crystal & symmetry & system & theory & remark & result \\
\hline
Sc$_{2}$GeO$_{5}$ (10$\bar{1}$) surface & C2/c, monoclinic & - & an ML model of the study of adsorption in HSE06+D4 (starting from r2SCAN+rVV10's structures) & - & adsorption energy ΔE_O calculated with HSE06+D4 3.10 eV \\
Y$_{3}$LaO$_{6}$ & Ia$\bar{3}$, cubic & H$_\text{i}$ & an ML model of the study of a defect (r2SCAN, against HSE06's band edges) & further charges may be stable & ΔE$_{f}$ of the defect at midgap under optimal growth conditions for its formation 0.79 eV \\
LaSr$_{2}$N$_{2}$I & P2$_{1}$/m, monoclinic & - & ML-HSE06 & - & optical permittivity ε$_{opt}$ 5.22 \\
MgF$_{2}$ (100) (rutile type)–Ce (001) interface & - & - & ML-r2SCAN+rVV10 & this method failed a lab check & separation work 0.63 J/m² \\